Machine-learning estimates for possibly hypothetical materials:

Zn3Ta5O12 in C2/c was studied in ML-r²SCAN+U, where its predicted gap slope with log volume equals 0.5 eV. Within ML-r²SCAN+U, Ca2Mn3O8 in Imma is found to have a predicted gap slope with log volume of -3.4 eV. Within ML-r²SCAN+U, Y2CrVO8 in F222 is found to have a predicted gap slope with log volume of -0.1 eV. YBi2MnO6 in P1 was studied in ML-r²SCAN+U, where its predicted gap slope with log volume equals 3.2 eV. ordered MgTe0.2Se0.8 in R-3m was studied in ML-r²SCAN, where its predicted gap slope with log volume equals -0.8 eV. Ba6PtS5 in Cccm was studied in ML-r²SCAN, where its predicted gap slope with log volume equals 1.2 eV. ordered Sr0.25Ba0.75Te in P4/mmm was studied in ML-r²SCAN+rVV10, where its predicted gap slope with log volume equals 2.0 eV. Ba2YBTe5 in Cmc21 was studied in ML-r²SCAN+rVV10, where its predicted gap slope with log volume equals 2.0 eV. Within ML-r²SCAN+U, lead nickel vanadate (PbNi2V2O8) in I4_1cd is found to have a predicted gap slope with log volume of 2.0 eV. InAlS2 in Cc was studied in ML-r²SCAN+rVV10, where its predicted gap slope with log volume equals 3.7 eV. ordered Sn0.5Ge0.5Se2 in I4/mmm was studied in ML-r²SCAN+rVV10, where its predicted gap slope with log volume equals 1.9 eV. Within ML-r²SCAN+U, SGeIrO6 in P42nm is found to have a predicted gap slope with log volume of -3.9 eV. Ba3Zr2S7 in P-1 was studied in ML-r²SCAN, where its predicted gap slope with log volume equals 2.3 eV. SrSnTeO6 in P312 was studied in ML-r²SCAN, where its predicted gap slope with log volume equals -4.2 eV. Within ML-r²SCAN+rVV10, Sr2YAgS4 in P2/m is found to have a predicted gap slope with log volume of 3.2 eV. CaHfF6 in P42212 was studied in ML-r²SCAN, where its predicted gap slope with log volume equals -2.1 eV. ordered Rb0.25Na0.75H2N in I-4 was studied in ML-r²SCAN, where its predicted gap slope with log volume equals -3.0 eV. Within ML-r²SCAN+rVV10, Sc5H10Ag2N4S2 in P2/c is found to have a predicted gap slope with log volume of 0.7 eV. Within ML-r²SCAN, BiYO3 in Pnma is found to have a predicted gap slope with log volume of -0.7 eV. Within ML-r²SCAN+rVV10, ZnTi2O2(AsO4)2 in P21/c is found to have a predicted gap slope with log volume of 0.6 eV. Within ML-r²SCAN+rVV10, ordered ZrBr0.25Cl0.75N in Pnma is found to have a predicted gap slope with log volume of -0.1 eV. RaFeCoCl6 in F222 was studied in ML-r²SCAN+U+rVV10, where its predicted gap slope with log volume equals 0.9 eV. Nb2Rh2InBi in I-42d was studied in ML-r²SCAN, where its predicted gap slope with log volume equals 0.0 eV.